Machine-learning estimates, not calculations

Within ML-predicted r²SCAN+rVV10, Pbcn V2C(010) on P42/mnm TiO2(100) (remark: this method failed a lab check: work of separation) is found to have a work of separation of 2.7 J/m².

Within ML-predicted r²SCAN+rVV10, Cu3Au (110) [Pm-3m]/BaF2 (110) [Fm-3m] (remark: this method failed a lab check: work of separation) is found to have a work of separation of 0.55 J/m².

ScRh3 (100) [Pm-3m]/InSb (110) [F-43m] was studied in ML-predicted r²SCAN+rVV10 (remark: this method failed a lab check: work of separation), where its work of separation equals 2.73 J/m².

Lu (10-11) [P63/mmc]/LaZn5 (0001) [P6/mmm] was studied in ML-predicted r²SCAN+rVV10, where its work of separation equals 2.94 J/m².

Within ML-predicted r²SCAN+rVV10, Pm-3m VIr3(111) on P-3m1 MgO2H2(0001) (remark: this method failed a lab check: work of separation) is found to have a work of separation of 0.55 J/m².

Fm-3m VH2(110) on P63/mmc AuSn(10-11) was studied in ML-predicted r²SCAN+rVV10, where its work of separation equals 1.77 J/m².

Within ML-predicted r²SCAN+rVV10, IrO2 (110) [P42/mnm]/CdSe (110) [F-43m] (remark: this method failed a lab check: work of separation) is found to have a work of separation of 1 J/m².

Within ML-predicted r²SCAN+rVV10, P31c Si3N4(10-10) on Pnma CaTiO3(001) is found to have a work of separation of 3.32 J/m².

Within ML-predicted r²SCAN+rVV10, Ccce AuSn4(110) on P63mc CdSe(10-10) (remark: this method failed a lab check: work of separation) is found to have a work of separation of 0.58 J/m².

HoMg (100) [Pm-3m]/PbTiO3 (110) [Pm-3m] was studied in ML-predicted r²SCAN+rVV10 (remark: this method failed a lab check: work of separation), where its work of separation equals 3.51 J/m².

ZrRu (111) [Pm-3m]/LaRh (001) [Cmcm] was studied in ML-predicted r²SCAN+rVV10, where its work of separation equals 3.14 J/m².

P63/mmc PtSb(10-11) on Pm-3m KTaO3(110) was studied in ML-predicted r²SCAN+rVV10 (remark: this method failed a lab check: work of separation), where its work of separation equals 0.74 J/m².